ML-r²SCAN predicts that an amorphous SiO2/HfO2 stack with an oxide layer whose cations are 50% lithium and 50% magnesium (remark: a learned potential made the glass; this method failed a lab check; the HfO2 is largely crystalline) has a Vth change of -0.658 V.